Estimates for ideal, clean interfaces

Task: estimate the surrogate r²SCAN+rVV10 result for orthorhombic CoB(001) grown on hexagonal Ho(0001).
Answer: work of separation 4.1 J/m²